Estimated by a model fitted to DFT

[ML-predicted r²SCAN+rVV10] Pm3̄m YMg(110)/Fd3̄m YPt₂(111) junction: work of separation = 3.4 J m⁻²
[ML-predicted r²SCAN+rVV10] P6/mmm LaZn₅(0001)/Pnma BaCl₂(001) junction (remark: this method failed a lab check: work of separation): work of separation = 0.57 J m⁻²
[ML-predicted r²SCAN+rVV10] Fm-3m YH2(111) on C2/m NbTe2(20-1): work of separation = 1.53 J m⁻²
[ML-predicted r²SCAN+rVV10] I4/mcm Ir3Si(101) on P42/mnm TiO2(110) (remark: this method failed a lab check: work of separation): work of separation = 1.09 J m⁻²
[ML-predicted r²SCAN+rVV10] Ia3̄ La₂O₃(110)/Pnma CaSnO₃(001) junction: work of separation = 1.5 J m⁻²
[ML-predicted r²SCAN+rVV10] Ag(001) on BaWO4(101) (scheelite structure) (remark: this method failed a lab check: a work of adhesion's change between two substrates): work of separation = 0.49 J m⁻²
[ML-predicted r²SCAN+rVV10] P4/mmm TiAl(101) on Pa-3 PdAs2(111): work of separation = 2.87 J m⁻²
[ML-predicted r²SCAN+rVV10] C2/c CaAl4O7(100) on R-3m B6O(10-11): work of separation = 2.01 J m⁻²
[ML-predicted r²SCAN+rVV10] P21/m Pt6Si5(001) on P6/mmm TaB2(0001): work of separation = 4.4 J m⁻²
[ML-predicted r²SCAN+rVV10] Fm3̄m Pd(111)/P6₃/mmc K₃P(101̄0) junction (remark: this method failed a lab check: work of separation): work of separation = 0.87 J m⁻²
[ML-predicted r²SCAN+rVV10] Cr(110)/Sr-terminated SrZrO₃(101) (orthorhombic perovskite type) interface (remark: this method failed a lab check: a work of adhesion's change between two substrates): work of separation = 1.56 J m⁻²
[ML-predicted r²SCAN+rVV10] P4/mmm CoPt(101)/P6₃mc BeO(112̄0) junction (remark: this method failed a lab check: work of separation): work of separation = 0.7 J m⁻²
[ML-predicted r²SCAN+rVV10] Cu₃Au(111)/CoSi(110) (FeSi type) interface (remark: this method has passed no lab check, and failed one on pairs that react): work of separation = 2.72 J m⁻²
[ML-predicted r²SCAN+rVV10] Pm3̄m TiRe(100)/R3̄m Sr₂NBr(101̄1) junction (remark: this method failed a lab check: work of separation): work of separation = 0.94 J m⁻²
[ML-predicted r²SCAN+rVV10] Cmcm ZrSi₂(010)/R3̄m KLaO₂(101̄4) junction (remark: this method failed a lab check: work of separation): work of separation = 2.08 J m⁻²
[ML-predicted r²SCAN+rVV10] Pca2₁ ZrO₂(100)/R3̄c GaF₃(011̄2) junction: work of separation = 1.87 J m⁻²
[ML-predicted r²SCAN+rVV10] Ce(001) on LiTaO3(11−20) (lithium niobate structure) (remark: this method failed a lab check: a work of adhesion's change between two substrates): work of separation = 1.98 J m⁻²
[ML-predicted r²SCAN+rVV10] P3̄m1 Li₂CeP₂(0001)/R3̄c Al₂O₃(112̄3) junction: work of separation = 1.56 J m⁻²
[ML-predicted r²SCAN+rVV10] P4/mmm NbRu(101) on P4/nmm BaHI(001) (remark: this method failed a lab check: work of separation): work of separation = 0.83 J m⁻²
[ML-predicted r²SCAN+rVV10] I4̄2d CdSnP₂(110)/P4₂/ncm AuBr(001) junction: work of separation = 0.24 J m⁻²
[ML-predicted r²SCAN+rVV10] I4/mcm Mo₂B(101)/F4̄3m AlSb(110) junction (remark: this method failed a lab check: work of separation): work of separation = 2.55 J m⁻²
[ML-predicted r²SCAN+rVV10] P6₃/mmc Mg(0001)/P6₃/mmc Zr₂N₂S(0001) junction (remark: this method failed a lab check: work of separation): work of separation = 1.02 J m⁻²
[ML-predicted r²SCAN+rVV10] P6₃/mmc Er(0001)/P4₂/mnm TaO₂(110) junction: work of separation = 3.28 J m⁻²
[ML-predicted r²SCAN+rVV10] Pm3̄m LaMg(110)/P3̄m1 ThCu₂P₂(101̄1) junction (remark: this method failed a lab check: work of separation): work of separation = 1.59 J m⁻²